formula, space group, functional, transverse elastic wave velocity vt [km/s]
tetragonal Ba9Sn4N, I4/m, ML-r2SCAN, 1.61
rhombohedral Ca4Zn2SnBiPd4, R3m, ML-r2SCAN, 1.99
BaLiCu10As3P4, P4/mmm, ML-r2SCAN, 2.43
trigonal LaMgPt2P2, P-3m1, ML-r2SCAN, 1.94
Li2Sc8Ga5Bi2Rh13, P-6m2, ML-r2SCAN, 2.47
orthorhombic KNi(CO3)F, Pnma, ML-r2SCAN+U, 2.98
Zn2GaSbO6, P-1, ML-r2SCAN+U, 3.47
orthorhombic Zn2Ni9Rh4Au9, Imm2, ML-r2SCAN, 2.00
monoclinic Li2BeTiS4, Pc, ML-r2SCAN, 3.03
orthorhombic HfV5C5, Pmm2, ML-r2SCAN, 4.84
SrNi2GeP, I4mm, ML-r2SCAN, 2.69
tetragonal ordered Ta2.5Nb0.5Co2, P4/mmm, ML-r2SCAN, 2.45
La2NiRuZn6, R-3m, ML-r2SCAN, 1.89
monoclinic Ag2AlTe3, Cc, ML-r2SCAN+rVV10, 1.171
Ba4Sr8Ag7Au, P3m1, ML-r2SCAN, 1.34
tetragonal Ca5AuGa2, I4/mcm, ML-r2SCAN, 1.83